Task: estimate the ML-r2SCAN+rVV10 with HSE06 band edges result for the P-3m1 La2O2S (0001)/R-3m RbNdS2 (10-11) interface, coincidence cell 2 (remark: 4f levels left out).
Answer: Ev(La2O2S) - Ev(RbNdS2) -0.14 eV

Task: estimate the ML-r2SCAN result for MoRh3 on H-terminated diamond (001).
Answer: energy per unit interface area 2.68 J/m^2

Task: estimate the ML-r2SCAN with hybrid band edges result for a La0.8Nb0.2O1.7/SiGe stack (remark: a learned potential made the glass; this method failed a lab check).
Answer: Ec(La0.8Nb0.2O1.7) - Ec(SiGe) 2.04 eV

Task: estimate the ML-r2SCAN result for Ba2CaB18 (#123).
Answer: unscreened plasma frequency 1.95 eV

Task: estimate the ML-HSE06 + spin-orbit coupling result for the Al0.4375Ga0.5625As/Al0.5Ga0.5As interface on a (001) GaAs substrate (remark: this method failed a lab check).
Answer: Ec(Al0.5Ga0.5As) - Ec(Al0.4375Ga0.5625As) 0.00 eV

Task: estimate the ML-r2SCAN with HSE06 band edges result for Al on the Se site in MgAl2Se4 (#164) (in the growth limit that most favours this defect) (remark: further charges may be stable).
Answer: defect formation energy with EF halfway between the VBM and CBM 2.40 eV

Task: estimate the ML-r2SCAN+rVV10 result for amorphous B0.44K0.35Si0.16Al0.05O1.23 (remark: a learned potential made the glass).
Answer: ρ 2.19 g cm⁻³

Q: What does ML-r2SCAN+rVV10 give for C14H11BrClPO (#2)?
A: The hole effective mass is 9.4 mₑ.

Task: estimate the ML-r2SCAN result for La3Mg5In6Ga12Ag3 (#193).
Answer: K0 62 GPa

Q: What does ML-r2SCAN+rVV10 with HSE06 band edges give for C2/m CuAl(10-1) on P42/mnm GeO2(100) (remark: this method failed a lab check)?
A: The Schottky barrier to the conduction band is -0.09 eV.

Q: What does ML-r2SCAN give for a (10-11)-oriented SrAlSi surface (#187)?
A: The surface energy is 0.79 J/m^2.

Q: What does ML-r2SCAN give for Tb4N2Se3 (#12)?
A: The conduction-band effective mass is 0.82 mₑ.

Task: estimate the ML-DD-RSH-CAM result for the H interstitial in SrCu2O2 (#141) (remark: further charges may be stable).
Answer: (0/-1) acceptor level above the valence band 2.91 eV

Task: estimate the ML-r2SCAN result for a (0 1 0)-oriented Rh3PdGa2 surface (#26).
Answer: vacuum work function 4.71 eV

Q: What does an ML model of the study of adsorption in HSE06+D4 (starting from r2SCAN's structures) give for a (1 1 0)-oriented Th3Ag3Sn4 surface (#220)?
A: The HSE06-D4 Ead of H is -0.70 eV.

Q: What does ML-r2SCAN+rVV10 give for TiN (001) on top of CaWO4 (001) (remark: this method failed a lab check)?
A: The work of separation is 0.75 J/m^2.

Task: estimate the ML-r2SCAN result for a (0 0 1)-oriented Mn2BiTe surface (#139).
Answer: surface energy 0.16 J/m^2

Q: What does ML-r2SCAN+rVV10 give for Lu9Al3SiS3O19 (#2) (evaluated at temperature T = 300 K)?
A: The lattice thermal conductivity κl in the absence of isotopic disorder is 3.8 W/m·K.

Q: What does ML-r2SCAN+rVV10 give for CsZnCl3 (#12)?
A: The conduction-band effective mass is 0.44 mₑ.

Q: What does ML-r2SCAN+U give for Mn and Y on each other's sites in SrYMn2O5 (P4/mmm) (charge: 0)?
A: The swap energy ΔE_swap for two nearby atoms is 2.32 eV.

Q: What does ML-r2SCAN+rVV10 with HSE06 band edges give for Fm-3m CaO (100) covered by C2/c Pd5B2 (201) (remark: this method failed a lab check)?
A: The Schottky barrier to the conduction band is 2.71 eV.

Q: What does ML-r2SCAN with hybrid band edges give for a GaNbO4/1L-MoS2 stack (remark: a learned potential made the glass; this method failed a lab check)?
A: The Ec(GaNbO4) - Ec(MoS2) is 0.92 eV.

Task: estimate the ML-PBEsol result for ordered In1.5Ga1.5Sn4 (#41).
Answer: room-temperature resistivity 38.0 μΩ cm

Task: estimate the ML-r2SCAN result for Cr2CoMn9 (P4/mmm).
Answer: unscreened plasma frequency 3.40 eV